Estimates for ideal, clean interfaces

{"formula": "ScRh3(111) (Pm-3m) on a Fe3C(110) (Pnma) substrate", "xc": "surrogate r2SCAN+rVV10", "work per unit area to separate the interface into two free surfaces [J m⁻²]": 4.35}